Estimates from a network trained on simulations for materials that may not exist (not first-principles results).

formula & symmetry & case & method & remark & result \\
\hline
Hg2SiSe4 & I41/a & (001) surface & ML-DFT (r2SCAN) & - & ionization potential (IP) 5.79 eV \\
rhombohedral Rh$_{9}$Cr$_{2}$W(0001) surface & R3m & - & ML-DFT (r2SCAN) & - & WF 4.86 eV \\
Sr6Pr2SbTe3As4 & P-3 & - & ML-r2SCAN+rVV10 & - & K$_{0}$ 44.8 GPa \\
hexagonal Mg$_{3}$P$_{2}$Ag$_{3}$(11$\bar{2}$1) surface & P$\bar{6}$2m & - & an ML model of the study of adsorption in HSE06 (starting from r2SCAN's structures) & - & energy of adsorption of CO from the Heyd–Scuseria–Ernzerhof (HSE06) functional -0.54 eV \\
TmN(100) (Fm$\bar{3}$m) with a ThNiSn(110) (F$\bar{4}$3m) overlayer & - & - & ML-r2SCAN+rVV10 & this method failed a lab check & work per unit area to separate the interface into two free surfaces 1.56 J m⁻² \\
rhombohedral Mo$_{4}$SrO$_{12}$(10$\bar{1}$7) surface & R$\bar{3}$ & - & ML-DFT (r2SCAN) & - & r²SCAN adsorption energy of H$_{2}$O -1.03 eV \\
rhombohedral Al$_{2}$Ag$_{2}$Sr & R3m & neutral silver vacancy ($\mathrm{V_{Ag}}$), at the Ag-rich extreme & ML-DFT (r2SCAN) & - & ΔE$_{f}$ 0.88 eV \\
V(110) coating on lithiophosphate-type Li$_{3}$PO$_{4}$(010) & - & - & ML-r2SCAN+rVV10 with HSE06 band edges & - & n-type Schottky barrier 3.20 eV \\
tetragonal holmium digermanate & - & temperature: 300 K & ML-DFT (r2SCAN) & - & lattice thermal conductivity κ$_{l}$ in the absence of isotopic disorder 4.4 W/mK \\
ZnScAlS3 & Cmcm & - & ML-DFT (r2SCAN) & - & m$_{h}$ 0.60 m_e \\
Y2In on Si(111) & - & - & ML-DFT (r2SCAN) & - & areal energy density of the interface -0.30 J m⁻² \\
triclinic C$_{8}$H$_{18}$N$_{2}$S(010) surface & P$\bar{1}$ & from the bulk band edges & ML-DFT (r2SCAN) & - & ionization potential (IP) 4.72 eV \\